crystal, space group, system, method, remark, result
ScNiGa2 on Ga2AsP(110), -, -, ML-r2SCAN meta-GGA, -, γ_int 0.61 J m-2
Sb₃AsN₄O₄, C2/m, -, ML-r2SCAN meta-GGA, -, static k value 24.1
Mg₄AuSe₃, Cmmm, (201) facet, ML-r2SCAN+rVV10, -, E_vac − E_F 3.44 eV
NbC(001)–CuAu(101) interface, -, -, ML-r2SCAN+rVV10, this method failed a lab check, work of separation 2.04 J m-2
Al13O9, Pmc21, -, ML-r2SCAN meta-GGA, -, G 51 GPa
Zr₅Al₂Sb, I4/mcm, (301) facet, ML-r2SCAN meta-GGA, -, γ_surf 1.73 J m-2
amorphous Ti79Sc18W3 oxynitride with 50% N, -, -, ML-r2SCAN+rVV10, a learned potential made the glass, E 158 GPa
amorphous Tm0.6Pr0.4O1.5 on Si, -, -, ML-r2SCAN with hybrid band edges, a learned potential made the glass; this method failed a lab check; 4f levels left out, conduction band offset (Tm₀.₆Pr₀.₄O₁.₅ relative to Si) 1.68 eV
Ca2Ta2O7, Fd-3m, interstitial As, "an ML model of the study of a defect (r2SCAN, against HSE06's band edges)", further charges may be stable, defect formation enthalpy at mid-gap E_F under the growth conditions most favourable to the defect 4.48 eV
CdGa₂SnP₄, I4̄2m, "Cd vacancy diffusion, ion charge: 2, path: the easiest", ML-r2SCAN+rVV10 on a learned potential's paths, -, barrier height for migration 1.63 eV
1L PdSe₂ supported on Pd(110), -, -, ML-r2SCAN+rVV10 with HSE06 band edges, this method failed a lab check, Schottky barrier to the conduction band 1.05 eV
Sr₃In₆SnIrS₁₆, I4/mmm, (110) facet, ML-r2SCAN+rVV10, -, γ_surf 0.62 J m-2